{"compound": "ZnGeF4", "space_group": "No. 2", "method": "ML-HSE06 hybrid DFT", "predicted band gap [eV]": 5.3}
{"compound": "Li3AlTi2S6", "space_group": "P-1", "method": "ML-HSE06 hybrid DFT", "predicted band gap [eV]": 1.4}
{"compound": "Ga2InSc4Sr3N9", "space_group": "No. 2", "method": "ML-HSE06 hybrid DFT", "predicted band gap [eV]": 3.0}
{"compound": "Sn2Ga2S5", "space_group": "No. 33", "method": "ML-HSE06 hybrid DFT", "predicted band gap [eV]": 2.4}